Estimates for ideal, clean interfaces

[estimated r2SCAN+rVV10] LuS(100)/K(111) interface: W_sep = 0.3 J m-2
[estimated r2SCAN+rVV10] V(110)/BiGaO₃(001) interface (remark: this method failed a lab check: work of separation): W_sep = 2.73 J m-2
[estimated r2SCAN+rVV10] V₂GaC(101̄0)/SrHBr(001) interface (remark: this method failed a lab check: work of separation): W_sep = 0.29 J m-2
[estimated r2SCAN+rVV10] VB(010)/ThTe(110) interface: W_sep = 2.73 J m-2
[estimated r2SCAN+rVV10] P63/mmc Re(10-10) on P4/mmm FePt(101): W_sep = 4.77 J m-2
[estimated r2SCAN+rVV10] CaAg(001)/SrTa₂O₆(100) interface (remark: this method failed a lab check: work of separation): W_sep = 1.47 J m-2
[estimated r2SCAN+rVV10] FePd(101)/WSi₂(110) interface: W_sep = 3.84 J m-2
[estimated r2SCAN+rVV10] Ta(100)/Sc₂Si₂O₇(010) interface (remark: this method failed a lab check: work of separation): W_sep = 1.64 J m-2
[estimated r2SCAN+rVV10] Os(0001) coating on KBr(110) (remark: this method failed a lab check: a work of adhesion's change between two substrates): W_sep = 0.54 J m-2
[estimated r2SCAN+rVV10] P4/mmm Ba2Nb5O9(001) on Cmcm BaPd(111): W_sep = 1.71 J m-2
[estimated r2SCAN+rVV10] Ca(100)/RuB₂(110) interface: W_sep = 2.42 J m-2
[estimated r2SCAN+rVV10] Cs₂HgO₂(110)/CaPtO₃(010) interface: W_sep = 1.42 J m-2
[estimated r2SCAN+rVV10] F-43m AlAs(110) on Pnma LaRhO3(001): W_sep = 2.62 J m-2
[estimated r2SCAN+rVV10] PdS₂(001)/GaP(100) interface: W_sep = 0.48 J m-2
[estimated r2SCAN+rVV10] Nd(0001)/Tl(0001) interface: W_sep = 1.54 J m-2
[estimated r2SCAN+rVV10] I4/mmm NbPd3(001) on Pm-3m KMgF3(100) (remark: this method failed a lab check: work of separation): W_sep = 1.06 J m-2
[estimated r2SCAN+rVV10] Fm-3m LaMg3(110) on P42/mnm TiO2(110) (remark: this method failed a lab check: work of separation): W_sep = 2.09 J m-2
[estimated r2SCAN+rVV10] Fm-3m ScSe(100) on P63/mmc YCuO2(10-10) (remark: this method failed a lab check: work of separation): W_sep = 0.92 J m-2
[estimated r2SCAN+rVV10] α-W(100)/Ac(100) interface: W_sep = 2.7 J m-2
[estimated r2SCAN+rVV10] TiSb₂(110)/LaSn₃(100) interface: W_sep = 1.73 J m-2
[estimated r2SCAN+rVV10] Pt₅Se₄(001)/Mo(100) interface: W_sep = 3.03 J m-2
[estimated r2SCAN+rVV10] Ag(001) coating on YF₃(111) (remark: this method failed a lab check: a work of adhesion's change between two substrates): W_sep = 0.48 J m-2
[estimated r2SCAN+rVV10] GaP(111)A/MgBe₂N₂(0001) interface: W_sep = 0.51 J m-2
[estimated r2SCAN+rVV10] SrF₂(110)/YSF(101̄0) interface: W_sep = 0.49 J m-2
[estimated r2SCAN+rVV10] rhombohedral CuAlO₂(112̄0)/La₂Pd₂O₅(110) interface: W_sep = 1.61 J m-2
[estimated r2SCAN+rVV10] CoAl(110) coating on TaB(101) (remark: this method has passed no lab check, and failed one on pairs that react): W_sep = 3.86 J m-2
[estimated r2SCAN+rVV10] NbPd₃(001)/Ag₂ZnSnS₄(001) interface (remark: this method failed a lab check: work of separation): W_sep = 2.39 J m-2
[estimated r2SCAN+rVV10] HfB₂(101̄1)/cubic CuI(110) interface (remark: this method failed a lab check: work of separation): W_sep = 1.35 J m-2
[estimated r2SCAN+rVV10] Cr₅B₃(101)/KMgF₃(100) interface (remark: this method failed a lab check: work of separation): W_sep = 0.9 J m-2
[estimated r2SCAN+rVV10] Co(0001) on NbB(010) (CrB structure) (remark: this method has passed no lab check, and failed one on pairs that react): W_sep = 4.4 J m-2
[estimated r2SCAN+rVV10] Fm-3m TaC(100) on P63/mmc La(0001): W_sep = 2.48 J m-2
[estimated r2SCAN+rVV10] Ni(100)/ferroelectric orthorhombic HfO₂(100) interface (remark: this method failed a lab check: work of separation): W_sep = 1.92 J m-2